Estimates, from a fitted model

# ML-estimated high-frequency dielectric constant; ML-estimated formation enthalpy [eV/atom]
Yb₂HgS₄: 6.1 -1.57
CuGd₂S₄: 7.8 -1.79